monoclinic Nb2O5 (niobium oxide) (space group C2/c), F at an interstitial site by an ML model of the study of a defect (r²SCAN, against HSE06's band edges, with one trapped carrier's self-interaction removed) (remark: further charges may be stable) → defect's formation energy in mid-gap, under the growth that favours it 2.15 eV
Ga7Se10 (space group R32), interstitial H, in the growth that favours it most by ML-r²SCAN+rVV10 with HSE06 band edges (remark: further charges may be stable) → formation energy with Fermi level in mid gap 1.29 eV
orthorhombic La3TaO7 (lanthanum tantalum oxide) (space group Cmcm), Mg on the La site by an ML model of the study of a defect (r²SCAN, against HSE06's band edges, with one trapped carrier's self-interaction removed) (remark: further charges may be stable) → defect's formation energy in mid-gap, under the growth that favours it 0.72 eV
monoclinic K2Ba3Sc2TiSi2O13 (space group Cc), Ni on the Si site, optimal growth conditions for forming the defect by ML-r²SCAN with HSE06 band edges (remark: further charges may be stable) → formation energy with Fermi level in mid gap 0.65 eV
tetragonal Hf3SnO8 (hafnium tin oxide) (space group I-42m), Li at an interstitial site, optimal growth conditions for forming the defect by ML-r²SCAN with HSE06 band edges (remark: further charges may be stable) → formation energy with Fermi level in mid gap 1.13 eV
triclinic WO3 (tungsten oxide) (space group P-1), F on the O site, optimal growth conditions for forming the defect by ML-r²SCAN with HSE06 band edges (remark: further charges may be stable) → formation energy with Fermi level in mid gap -1.41 eV
cubic Li3NbO4 (lithium niobium oxide) (space group I-43m), Cl on the O site, optimal growth conditions for forming the defect by ML-r²SCAN with HSE06 band edges (remark: further charges may be stable) → formation energy with Fermi level in mid gap 0.99 eV
tetragonal Al2SbAs (space group I-42d), H at an interstitial site by an ML model of the study of a defect (r²SCAN+rVV10, against HSE06's band edges) (remark: further charges may be stable) → defect's formation energy in mid-gap, under the growth that favours it 1.67 eV